Estimates for ideal, clean interfaces

P2₁2₁2 Pd₇Se₄(100) on Pm3̄m Sr₃SnO(100) by surrogate r²SCAN+rVV10 => W_sep 2.24 J/m^2
I4/mcm Nb₅Si₃(100) on I4/mmm In(001) by surrogate r²SCAN+rVV10 => W_sep 2.51 J/m^2
Fm-3m LaSb(100) on P6/mmm AlB2(10-12) by surrogate r²SCAN+rVV10 => W_sep 1.51 J/m^2
R-3m PtCoO2(0001) on Pm-3m TmIn3(111) by surrogate r²SCAN+rVV10 => W_sep 4.63 J/m^2
P4₁2₁2 Ti₅Si₄(001) on Pnma SrCaSi(100) by surrogate r²SCAN+rVV10 (remark: this method failed a lab check: work of separation) => W_sep 1.81 J/m^2
P4₁32 Nb₃Al₂C(110) on Pca2₁ ZrO₂(110) by surrogate r²SCAN+rVV10 (remark: this method failed a lab check: work of separation) => W_sep 2.39 J/m^2
P4/nmm InBi(001) on Fm-3m CaO(100) by surrogate r²SCAN+rVV10 (remark: this method failed a lab check: work of separation) => W_sep 0.44 J/m^2
AgMg(110) on Ca-ended CaTiO3(010) (orthorhombic perovskite structure) by surrogate r²SCAN+rVV10 (remark: this method failed a lab check: a work of adhesion's change between two substrates) => W_sep 0.95 J/m^2
Pnma Ru₂Si(001) on R3̄c LaCuO₃(011̄2) by surrogate r²SCAN+rVV10 => W_sep 4.05 J/m^2
P4/mmm TiAlN₂(001) [rock salt (100)] on C2/m CuNbO₃(110) by surrogate r²SCAN+rVV10 (remark: this method failed a lab check: work of separation) => W_sep 1.83 J/m^2
Fm3̄m Be₂C(111) on F4̄3m GaAs(111)A by surrogate r²SCAN+rVV10 => W_sep 0.59 J/m^2
Hf(0001) on ZnF2(110) (rutile structure) by surrogate r²SCAN+rVV10 (remark: this method failed a lab check: a work of adhesion's change between two substrates) => W_sep 1.94 J/m^2
I4/m Nb5Se4(110) on R-3m BaNiF6(10-10) by surrogate r²SCAN+rVV10 (remark: this method failed a lab check: work of separation) => W_sep 1.57 J/m^2
Zn(0001) on a Si₂N₂O(010) substrate by surrogate r²SCAN+rVV10 (remark: this method failed its lab check) => W_sep 1.19 J/m^2
Pt(111) on a TaB(101) substrate by surrogate r²SCAN+rVV10 (remark: this method has passed no lab check, and failed one on pairs that react) => W_sep 5.15 J/m^2
Fm-3m Li2Se(110) on I-42d CuGaTe2(110) by surrogate r²SCAN+rVV10 => W_sep 0.85 J/m^2
Pm3̄m TiTc(110) on R3̄m KLaTe₂(011̄2) by surrogate r²SCAN+rVV10 (remark: this method failed a lab check: work of separation) => W_sep 1.29 J/m^2
Be(0001) on a Pd₂Si(112̄1) substrate by surrogate r²SCAN+rVV10 (remark: this method has passed no lab check, and failed one on pairs that react) => W_sep 2.81 J/m^2
CoAl(110) on a PbO(001) substrate by surrogate r²SCAN+rVV10 (remark: this method failed a lab check: a work of adhesion's change between two substrates) => W_sep 0.75 J/m^2
Fm-3m Ac(111) on F-43m GaAs(111)B by surrogate r²SCAN+rVV10 (remark: this method failed a lab check: work of separation) => W_sep 2.24 J/m^2
P63/mmc PtSb(10-11) on Im-3m W(111) by surrogate r²SCAN+rVV10 => W_sep 3.91 J/m^2
TiN(001) on a Mo₂B(101) substrate by surrogate r²SCAN+rVV10 (remark: this method has passed no lab check, and failed one on pairs that react) => W_sep 2.6 J/m^2
Cmcm Hf3AlN(001) on Pnnm CuSe2(010) by surrogate r²SCAN+rVV10 => W_sep 3.04 J/m^2
F4̄3m ZnS(110) on Ibam SiS₂(010) by surrogate r²SCAN+rVV10 => W_sep 0.17 J/m^2
P6/mmm SrAg₅(0001) on Pm3̄m ScRh₃(111) by surrogate r²SCAN+rVV10 => W_sep 2.77 J/m^2
Cmcm ZrGe2(010) on I-4 Cu2ZnSnS4(001) by surrogate r²SCAN+rVV10 (remark: this method failed a lab check: work of separation) => W_sep 2.14 J/m^2
Zr(0001) on a Ti-terminated PbTiO₃(100) substrate by surrogate r²SCAN+rVV10 (remark: this method failed a lab check: a work of adhesion's change between two substrates) => W_sep 3.23 J/m^2
Cmcm TiSi₂(001) on Pm3̄m FeNi₃(100) by surrogate r²SCAN+rVV10 => W_sep 4.58 J/m^2
Cmcm SnSe(010) on P4mm PbTiO3(210) by surrogate r²SCAN+rVV10 => W_sep 0.64 J/m^2
Fm3̄m Al(111) on C2/m NbSb₂(201̄) by surrogate r²SCAN+rVV10 => W_sep 1.36 J/m^2
Ca(001) on a LaAlO₃(101̄0) substrate by surrogate r²SCAN+rVV10 (remark: this method failed a lab check: a work of adhesion's change between two substrates) => W_sep 1.13 J/m^2
Bi(0001) on LiGaO2(010) (β-NaFeO2 structure) by surrogate r²SCAN+rVV10 (remark: this method failed a lab check: a work of adhesion's change between two substrates) => W_sep 0.43 J/m^2